Machine-learning estimates, not calculations

| Formula | Method | Work of interfacial separation [J/m^2] |
|---|---|---|
| orthorhombic SrSnO3 (010) grown on cubic CoAl2O4 (100) | ML-predicted r2SCAN+rVV10 | 2.46 |
| TiO2 (101) (I41/amd) grown on vacancy-ordered double perovskite Cs2ZrCl6 (110) | ML-predicted r2SCAN+rVV10 | 0.34 |